Surrogate-model predictions

Calculations on interstitial O immediately neighbouring interstitial Na in quartz (SiO2) in P3221 with surrogate HSE06 (remark: shallow levels aren't counted) yield a 0/-1 level, VBM-referenced of 3.26 eV.
With estimated HSE06, we obtain for the C_Ga-Ge_Ga pair in beta-Ga2O3 (remark: shallow levels aren't counted) a location of ε(+2/0) above the valence band edge of 3.93 eV.
Calculations on Li occupying one Ga site in the first coordination shell of a single Cu atom replacing Ga in wurtzite GaN with estimated HSE06 (remark: shallow levels aren't counted) yield an energy of the -3/-4 transition above the valence band top of 3.01 eV.
With ML-predicted HSE06, we obtain for one H atom in an interstitial position paired with Be at an interstitial site at nearest-neighbour distance in zinc-blende GaP (remark: shallow levels aren't counted) a transition level above valence band (+1/-1) of 1.82 eV.
With ML-HSE06, we obtain for the Zn-on-Ge substitution as a nearest neighbour of a single N atom replacing Ge in germanium a complex binding energy, N_Ge(+1) + Zn_Ge(-2) → N_Ge–Zn_Ge(-1) of 1.41 eV.
With ML-HSE06, we obtain for one Si atom in place of a host O atom next to the Ti_Zn substitutional defect in crystalline InGaZnO4, with Ga and Zn ordered in rows a binding energy for Si_O(-2) + Ti_Zn(+2) → Si_O–Ti_Zn(0) of 2.04 eV.
With estimated HSE06, we obtain for the +3 state of interstitial Co atoms in SiC in F-43m (3C) a migration enthalpy of 3.4 eV.
Calculations on the P_Al-Fe_i complex in θ-Al2O3 with surrogate HSE06 (remark: shallow levels aren't counted) yield a transition level above valence band (+3/+2) of 2.84 eV.
With estimated HSE06, we obtain for the Mn-on-Al substitution and the Al vacancy side by side in wurtzite AlN (remark: shallow levels aren't counted) a +1/0 ionization level above the VBM of 1.44 eV.
With estimated HSE06, we obtain for aluminum replacing a hafnium atom paired with iron on the hafnium site in monoclinic HfO2 a charge-neutral pair binding energy of 0.67 eV.
With estimated HSE06, we obtain for the Ag_In-Ga_P complex in zinc-blende InP (remark: shallow levels aren't counted) a CBM-referenced depth of ε(-1/-2) of 0.11 eV.
With estimated HSE06, we obtain for B on Si's site next to Se on O's site in sinoite (Si2N2O) (remark: shallow levels aren't counted) a transition level above valence band (0/-1) of 2.44 eV.